Surrogate-model predictions

formula, method, remark, W_sep [J/m²]
Pm-3m HfRu(110) on Pbcn W2C(111), ML-predicted r2SCAN+rVV10, -, 4.4
cubic Pd3Sn(100) grown on L12 CuAu3(100), ML-predicted r2SCAN+rVV10, -, 4
orthorhombic Cu2GeTe3(121) grown on hexagonal Nb2GaC(0001), ML-predicted r2SCAN+rVV10, -, 3.1
bcc Nb(110) grown on tetragonal FePt(101), ML-predicted r2SCAN+rVV10, -, 4.6
orthorhombic PtF4(100) grown on palmierite-type Ba3V2O8(0001), ML-predicted r2SCAN+rVV10, -, 0.8
tetragonal Zr2Si(001) grown on orthorhombic Ba2ZnAs2(010), ML-predicted r2SCAN+rVV10, this method failed a lab check: work of separation, 1.7
CrB-type NiB(110) grown on orthorhombic BaAg2(112), ML-predicted r2SCAN+rVV10, -, 2.2
Fm-3m Ag(100) on I-42d MgGeAs2(110), ML-predicted r2SCAN+rVV10, this method failed a lab check: work of separation, 1.2
D0a TaNi3(010) grown on cubic FeRh(100), ML-predicted r2SCAN+rVV10, -, 4.7
Fm-3m DyH2(111) on Fm-3m Cs2GeF6(111), ML-predicted r2SCAN+rVV10, this method failed a lab check: work of separation, 0.3
tetragonal BiOI(001) grown on cubic HfPdSn(100), ML-predicted r2SCAN+rVV10, -, 0.7
P63/mmc Ru2B3(10-12) on P63/mmc CrSb(10-10), ML-predicted r2SCAN+rVV10, -, 2.5